{"compound": "La4MgCo12", "space_group": "No. 229", "method": "ML-r2SCAN", "colour CIELAB (L*)": 79.5}
{"compound": "olivine-type Mg2GeS4", "system": "Mn substitutional on Ge", "method": "ML-r²SCAN, against HSE06's band edges", "defect's deepest level, from the nearer band edge [eV]": 1.54}
{"compound": "KPdF4", "space_group": "No. 14", "method": "ML-r2SCAN", "electron density of states mass [m_e]": 6.7}
{"compound": "RhO3", "space_group": "No. 182", "method": "ML-r2SCAN", "interband ε2 (2 eV)": 13.6}
{"compound": "Ti3Ru3SiP2", "space_group": "No. 189", "method": "ML-r²SCAN+rVV10", "hydrostatic bulk modulus [GPa]": 230}
{"compound": "BiNi2ScO6", "space_group": "No. 146", "system": "temp. 300 K", "method": "ML-r²SCAN+U", "isochoric heat capacity [MJ/(m³ K)]": 2.86}
{"compound": "Y6MnSe5", "space_group": "Cmc21", "method": "ML-r2SCAN", "density [g/cm³]": 5.50}
{"compound": "W4Ru3", "space_group": "No. 191", "method": "ML-r2SCAN", "absorption of a small sphere in water (700 to 1350 nm) [μm²/μm³]": 3.20}